{"compound": "K3La2SbSe6", "space_group": "C2/m", "method": "ML-r²SCAN + spin-orbit coupling", "valence spin splitting [meV]": 0.00}